Rough figures, taken from calculations and perturbed at random

Q: What does approximate HSE06 give for a nearest-neighbor pair of a Mo atom occupying an In site and a Ga_In substitution in bixbyite In2O3?
A: The +3/+2 transition level relative to the CBM (downward) is 0.6 eV.

Q: What does approximate HSE06 give for C at a site normally held by Al with a single Si atom replacing Al as its nearest neighbour in α-Al2O3?
A: The CBM-referenced depth of ε(+2/+1) is 3.37 eV.

Q: What does approximate HSE06 give for Ta on the Hf sublattice immediately neighbouring F substituting for O in HfZrO4 [Pc] (an ordered alloy) (remark: F_O–Ta_Hf(-6) may not be converged; some electrons of F_O–Ta_Hf(-6) may be the host's own)?
A: The distance of the -2/-6 level below the conduction band is 0.56 eV.